Estimates from a network trained on simulations for known or invented materials (not simulated directly):

We ran ML-r2SCAN+D3 on melt-quenched amorphous As29Sb8Se27Te36 (remark: a learned potential made the glass) and found that its formation energy per atom (ΔEf) is 0.03 eV atom⁻¹.

When a substitutional lithium impurity at the magnesium site (LiMg) in Sr2MgAl2P4 (space group C2/m, no. 12) (at the allowed chemical potentials that minimize its formation energy) is calculated with ML-r2SCAN+rVV10 with HSE06 band edges (remark: further charges may be stable), the formation energy ΔEf with the Fermi level at the center of the bandgap is 0.56 eV.

We ran ML-r²SCAN on a (310)-oriented surface of lead-zinc melilite (Pb2ZnSi2O7) (from the bulk band edges) and found that its ionization energy is 6.65 eV.

When amorphous Si55Al41Ti4 oxynitride with 37% N is calculated with ML-r²SCAN (remark: a learned potential made the glass), the predicted band gap (tail states included) is 2.38 eV.

We ran ML-r²SCAN on the (1-10) surface of ScAlBr6 (space group P-1) and found that its γ_surf is 0.07 J m⁻².

We ran ML-r2SCAN+rVV10 on P-6m2 WC(10-10) on P2/c InTaO4(010) (remark: this method failed a lab check) and found that its work of separation is 1.28 J m⁻².

We ran ML-r²SCAN on Ca3Zn2Si2 (space group C2/m, no. 12) and found that its bulk elastic modulus is 48.3 GPa.

We ran ML-r²SCAN on the BaHfWO6 (11-1) surface (space group Pc, no. 7) and found that its γ_surf is 0.90 J m⁻².

When melt-quenched amorphous Ga16Ge23S32Si29 is calculated with ML-r2SCAN+D3 (remark: a learned potential made the glass), the predicted bandgap without tail states is 1.60 eV.

We ran ML-r2SCAN+rVV10 on a neutral selenium vacancy (VSe) in Cu3Ni3Bi2Se8 (space group P-4m2, no. 115) (Se-rich limit) and found that its defect formation energy is 1.84 eV.

We ran ML-HSE06 on a learned potential's paths on Al_i migration in Ga7AlP8 (space group F-43m, no. 216) (ion charge: 3, path: the easiest) and found that its migration energy is 1.30 eV.

We ran ML-RPBE on the MnFe3Si4 (10-11) surface (space group R3, no. 146) and found that its RPBE adsorption energy of OH is -0.56 eV.